Estimates from a network trained on simulations (not first-principles results):

Formula	Symmetry	Case	Theory	Ionization energy [eV]
AuRbI2Br	C2/m	(131) slab	ML-r2SCAN	6.01
BeCN2	Pbcm	(111) slab	ML-r2SCAN	5.61